orthorhombic TbTmCo₂B₄ in Pnma, orthorhombic by ML-r²SCAN => interband ε2 at 0.75 eV 36
YSiSn in P63mc by ML-r²SCAN => interband ε2 at 0.75 eV 33
orthorhombic Ba₂Pd₄Bi₃ in Cmce, orthorhombic by ML-r²SCAN => interband ε2 at 0.75 eV 39
monoclinic Pd₂Zn₅ in C2/c, monoclinic by ML-r²SCAN => interband ε2 at 0.75 eV 54
SrMgPd2Ge2 in P-3m1 by ML-r²SCAN => interband ε2 at 0.75 eV 22
Ba4Sr2LaYTe8 in Cm by ML-r²SCAN+rVV10 => interband ε2 at 0.75 eV 1.2
tetragonal Pd₂CuAgAu₄ in P4/mmm, tetragonal by ML-r²SCAN => interband ε2 at 0.75 eV 17
tetragonal ZrNb₂Au in P4mm, tetragonal by ML-r²SCAN => interband ε2 at 0.75 eV 64
orthorhombic YPtIn₄ in Cmcm, orthorhombic by ML-r²SCAN => interband ε2 at 0.75 eV 48
tetragonal Ba₂CaGa₉ in P4/mmm, tetragonal by ML-r²SCAN => interband ε2 at 0.75 eV 48
cubic TiCrNiRh in F4̄3m, cubic by ML-r²SCAN => interband ε2 at 0.75 eV 59
cubic GaBi₃ in Pm3̄m, cubic by ML-r²SCAN+rVV10 => interband ε2 at 0.75 eV 66
tetragonal Nb₂NiZn in P4/mmm, tetragonal by ML-r²SCAN => interband ε2 at 0.75 eV 51
tetragonal Ir₂PdIn in P4/mmm, tetragonal by ML-r²SCAN => interband ε2 at 0.75 eV 60
Sr3Bi8Sn3 in Immm by ML-r²SCAN => interband ε2 at 0.75 eV 65
tetragonal CaCu₄As₃ in P4/mmm, tetragonal by ML-r²SCAN => interband ε2 at 0.75 eV 19
Y4Ag7Si6 in Im-3m by ML-r²SCAN => interband ε2 at 0.75 eV 33
orthorhombic Sr₂CdP in Amm2, orthorhombic by ML-r²SCAN+rVV10 => interband ε2 at 0.75 eV 3.8
hexagonal LuPtP in P6̄m2, hexagonal by ML-r²SCAN => interband ε2 at 0.75 eV 13
rhombohedral Y₂Cu₉Zn₈ in R3̄m, rhombohedral by ML-r²SCAN => interband ε2 at 0.75 eV 83
hexagonal BaCaZn₄Pt₂Au₂ in P6/mmm, hexagonal by ML-r²SCAN => interband ε2 at 0.75 eV 37
Hf2TaIn8FeOs in C2/m by ML-r²SCAN => interband ε2 at 0.75 eV 43
tetragonal Y₁₀C₃Tl₄ in I4/mmm, tetragonal by ML-r²SCAN => interband ε2 at 0.75 eV 19
TbScZn10FePd2 in R3m by ML-r²SCAN => interband ε2 at 0.75 eV 64
CuNi2S3 in P21/m by ML-r²SCAN+rVV10 => interband ε2 at 0.75 eV 31
orthorhombic Sc₆IrPd₅ in Cmmm, orthorhombic by ML-r²SCAN => interband ε2 at 0.75 eV 22
rhombohedral Ba₂CaNi₂Pt₇ in R3̄m, rhombohedral by ML-r²SCAN => interband ε2 at 0.75 eV 44
tetragonal Sc₃Ni in P4/mmm, tetragonal by ML-r²SCAN => interband ε2 at 0.75 eV 39
monoclinic U₅Ga₂ in C2/c, monoclinic by ML-r²SCAN => interband ε2 at 0.75 eV 91
Ag14RhPd in Cmmm by ML-r²SCAN => interband ε2 at 0.75 eV 45
monoclinic Ti₅MoCo₄ in P2/m, monoclinic by ML-r²SCAN => interband ε2 at 0.75 eV 36
cubic Pr₆Sn₂CO in Fm3̄m, cubic by ML-r²SCAN => interband ε2 at 0.75 eV 15